Machine-learning estimates, not calculations

{"compound": "cubic barium zirconate (110)/tetragonal hafnium oxide (100)", "method": "ML-estimated r2SCAN+rVV10", "work of separation [J/m2]": 1.57}
{"compound": "cubic nickel(111)/cubic silver(100)", "method": "ML-estimated r2SCAN+rVV10", "work of separation [J/m2]": 2.84}
{"compound": "cubic Ni3Ge(111)/cubic MgAu(111)", "method": "ML-estimated r2SCAN+rVV10", "work of separation [J/m2]": 2.44}
{"compound": "Im-3m Li(100) on P4/mmm FePd(001)", "method": "ML-estimated r2SCAN+rVV10", "work of separation [J/m2]": 2.51}
{"compound": "monoclinic Cu6Sn5(110)/trigonal silver subfluoride (01-11)", "method": "ML-estimated r2SCAN+rVV10", "work of separation [J/m2]": 1.47}
{"compound": "hexagonal technetium(10-10)/trigonal beryllium fluoride (10-11)", "method": "ML-estimated r2SCAN+rVV10", "remark": "this method failed a lab check: work of separation", "work of separation [J/m2]": 0.79}
{"compound": "P63/mmc Ti2GaN(10-10) on Fm-3m LaMg3(110)", "method": "ML-estimated r2SCAN+rVV10", "work of separation [J/m2]": 1.74}
{"compound": "orthorhombic nickel germanide (001)/cubic NiMnSb(110)", "method": "ML-estimated r2SCAN+rVV10", "work of separation [J/m2]": 2.19}